Estimates, from a fitted model

# ML-estimated lattice constant c [Angstrom]; ML-estimated Debye temperature [K]
V0.36Ta0.64B2 (P6/mmm) 3.617, 740
CeN0.9F0.1AsS2 (P4/nmm) 9.11, 283
PdCl3 (R-3) 13.06, 193
Mo6MnLi2K6H24S36 (R-3m) 12.56, 210
TlLi9Se5 (R-3c) 10.16, 294
CsPF6 (R-3) 8.19, 173
MgPrAsO (P4/nmm) 10.21, 360
Mo3CrNaCs2O12 (R3c) 12.19, 270
NdGeBi (P-62m) 5.55, 219
Pr1.84Gd0.16Mn17C1.77 (R-3m) 8.35, 378
RbScW2O8 (P-3) 7.17, 249
Sr5Yb8Zn4O21 (I4/m) 7.47, 385
CaAu0.56Cu0.44As (P63/mmc) 9.29, 253
SrGa3Au (I4/mmm) 11.15, 252
ZrCo11Ce (I4/mmm) 6.83, 351
Ir2HoGe2 (I4/mmm) 10.18, 268
Rb4Zn3CaF12 (R-3m) 18.81, 349
Cu9Mn3Zr2Te7 (P-6) 6.66, 228
PtY2SrO5 (P4/mbm) 5.80, 390
K6NdSe4Cl (P63mc) 9.18, 199
Tb6SnSb2 (P-62m) 5.23, 218
MnLuSbO (P4/nmm) 9.84, 236
Nb0.5Zr4.5Pt3C0.3 (P6_3/mcm) 6.63, 223
SrInGe (P6/mmm) 5.78, 204
K7Te4AgO16 (P6_3mc) 11.74, 310
MgSbRh2 (I4/mmm) 6.37, 305
BaNi1.51Co0.49As2 (I4/mmm) 13.03, 252
Ge0.56Sn0.44Sb2Te4 (R-3m) 38.73, 173
Ga2SrAs2 (P6_3/mmc) 16.25, 296
Ru2InPd3O9 (P6_3/mmc) 10.59, 411
Li0.1Zn0.9Ge0.4Ga1.6N3 (P6_3mc) 7.90, 582
Pb0.4Sr0.6ClF (P4/nmm) 10.63, 246